Estimates for ideal, clean interfaces

Calculations on the hexagonal AuSn(0001)/orthorhombic Sr3As4(010) interface with estimated r2SCAN+rVV10 (remark: this method failed a lab check: work of separation) yield an interfacial work of separation of 1.29 J m⁻².

With estimated r2SCAN+rVV10, we obtain for the orthorhombic BaTiO3(100)/cubic ZnAl2O4(100) interface an interfacial work of separation of 2.4 J m⁻².

Calculations on I4/m Nb5Se4(110) on Cmcm InPO4(010) with estimated r2SCAN+rVV10 (remark: this method failed a lab check: work of separation) yield an interfacial work of separation of 1.24 J m⁻².

Calculations on the orthorhombic Ca3VN3(010)/trigonal ZrSe2(0001) interface with estimated r2SCAN+rVV10 yield an interfacial work of separation of 0.89 J m⁻².

With estimated r2SCAN+rVV10, we obtain for the cubic BaMoO3(110)/cubic TiIr3(110) interface an interfacial work of separation of 2.95 J m⁻².

Calculations on Zr(0001) on B-ended HfB2(0001) (aluminium diboride structure) with estimated r2SCAN+rVV10 (remark: this method has passed no lab check, and failed one on pairs that react) yield an interfacial work of separation of 7.8 J m⁻².

Calculations on the cubic Cu(110)/orthorhombic MoO3(100) interface with estimated r2SCAN+rVV10 (remark: this method failed a lab check: work of separation) yield an interfacial work of separation of 1.27 J m⁻².

With estimated r2SCAN+rVV10, we obtain for the orthorhombic TiSi(110)/hexagonal C(0001) interface an interfacial work of separation of 0.53 J m⁻².

With estimated r2SCAN+rVV10, we obtain for the orthorhombic W2C(101)/cubic Ir2P(111) interface an interfacial work of separation of 4.42 J m⁻².

With estimated r2SCAN+rVV10, we obtain for the cubic PtAl(100)/monoclinic Nb2Se(001) interface an interfacial work of separation of 1.57 J m⁻².

Calculations on the rhombohedral MoB2(10-11)/cubic Pd(100) interface with estimated r2SCAN+rVV10 yield an interfacial work of separation of 4.52 J m⁻².

With estimated r2SCAN+rVV10, we obtain for the rhombohedral Ni3C(10-14)/orthorhombic Ag2GeO3(001) interface (remark: this method failed a lab check: work of separation) an interfacial work of separation of 2.98 J m⁻².

With estimated r2SCAN+rVV10, we obtain for the cubic LaSe(100)/tetragonal TiAl3(001) interface an interfacial work of separation of 1.56 J m⁻².

Calculations on the cubic HoRh(110)/cubic Cu3NbSe4(110) interface with estimated r2SCAN+rVV10 (remark: this method failed a lab check: work of separation) yield an interfacial work of separation of 1.74 J m⁻².

With estimated r2SCAN+rVV10, we obtain for the trigonal SrMg2Bi2(0001)/rhombohedral Sb2Te3(0001) interface an interfacial work of separation of 0.38 J m⁻².

With estimated r2SCAN+rVV10, we obtain for Fm-3m Rh(111) on P-6m2 ZrTe(10-10) an interfacial work of separation of 1.92 J m⁻².

With estimated r2SCAN+rVV10, we obtain for Pt(001)/Mo2N(101) (remark: this method has passed no lab check, and failed one on pairs that react) an interfacial work of separation of 4.01 J m⁻².

With estimated r2SCAN+rVV10, we obtain for the cubic NdZn(111)/cubic NbC(100) interface an interfacial work of separation of 2.09 J m⁻².

Calculations on the cubic HfN(100)/tetragonal SrGa4(112) interface with estimated r2SCAN+rVV10 yield an interfacial work of separation of 1.81 J m⁻².

Calculations on the tetragonal HfH2(101)/monoclinic BiSe2(100) interface with estimated r2SCAN+rVV10 (remark: this method failed a lab check: work of separation) yield an interfacial work of separation of 1.8 J m⁻².

With estimated r2SCAN+rVV10, we obtain for the cubic LiTl(111)/tetragonal Mo3B2(110) interface an interfacial work of separation of 2.57 J m⁻².

Calculations on the cubic Th(110)/tetragonal NbAs(103) interface with estimated r2SCAN+rVV10 yield an interfacial work of separation of 2.81 J m⁻².

With estimated r2SCAN+rVV10, we obtain for Pnma CoB(001) on P-31c Ti6O(10-10) an interfacial work of separation of 5.7 J m⁻².

Calculations on the SiO2(101) [I-42d]/rhombohedral Fe2O3(0001) interface with estimated r2SCAN+rVV10 yield an interfacial work of separation of 2.45 J m⁻².